Estimates, from a fitted model

# ML-estimated formation energy [eV/atom]; ML-estimated Debye temperature [K]; ML-estimated volume per atom [Å³]
SnI: -0.37, 130, 37.0
ZrSe2S8: -0.49, 200, 24.7
Tb4Zr3Se12: -1.82, 250, 23.5
CaBi: -0.88, 170, 32.3
Fe3GaO6: -1.82, 580, 10.29
SrCoSiO4F: -2.83, 470, 11.95
ditellurium chloride: -0.28, 160, 31.0
La5Sn3: -0.79, 200, 33.4
Tl4Sn(PbI4)3: -0.62, 100, 40.8
NaYCl4: -2.44, 210, 26.8
Na3Tm2InS6: -1.76, 290, 22.0
AsITe: -0.11, 150, 32.0
indium dichloride: -1.19, 140, 29.2
PdAu4: -0.06, 190, 16.39
Ca6Nb2O11: -3.27, 520, 13.05
KAl0.5Au0.5Br4: -1.24, 110, 33.3
K4GdMn12Sn6: -0.19, 250, 22.8
SbAg: 0.02, 160, 23.0
FeTeO4: -1.39, 430, 11.92
Ni2Sn: -0.23, 310, 13.53
EuGa3: -0.50, 250, 21.4
Yb7Ir3: -0.58, 150, 25.5
Mo3O10: -1.87, 390, 12.92
Pr2Ge2S7: -1.37, 270, 23.7